tetragonal Ni₂BaP₂ (I4/mmm) was studied in ML-r2SCAN meta-GGA, where its electrical resistivity at 300 K equals 33.4 μΩ·cm.
Within ML-DFT (PBEsol), monoclinic Rh₂MnSe₄ (C2/m) is found to have an electrical resistivity at 300 K of 128 μΩ·cm.
orthorhombic TaCaO₃ (Pnma) was studied in ML-r2SCAN meta-GGA, where its electrical resistivity at 300 K equals 24.9 μΩ·cm.
monoclinic Zr₂MgSe₄ (P2/m) was studied in ML-r2SCAN meta-GGA, where its electrical resistivity at 300 K equals 75 μΩ·cm.
antiperovskite SnLa₃C was studied in ML-PBEsol + SOC, where its electrical resistivity at 300 K equals 71 μΩ·cm.
orthorhombic Pu₄S₃ (Cmmm) was studied in ML-DFT (PBEsol), where its electrical resistivity at 300 K equals 87 μΩ·cm.
Within ML-r2SCAN meta-GGA, rhombohedral Rh₄As₃Se₅ (R3) is found to have an electrical resistivity at 300 K of 92 μΩ·cm.
trigonal Mo₄Fe₃Ge₂ (P3̄m1) was studied in ML-DFT (PBEsol), where its electrical resistivity at 300 K equals 80 μΩ·cm.